Surrogate-model predictions

| Crystal | Space group | System | Theory | Result |
|---|---|---|---|---|
| IGZO | No. 10 | S-Al pair (S_O–Al_In), ordered alloy phase | ML-predicted HSE06 | binding energy (positive if they attract) (Al_In(0) + S_O(+4) → Al_In–S_O(+4)) 0.84 eV |
| diamond cubic Si | Fd-3m | Cu on Si's site next to interstitial Ni | ML-HSE06 | binding energy (positive if they attract) (Cu_Si(-1) + Ni_i(0) → Cu_Si–Ni_i(-1)) 0.95 eV |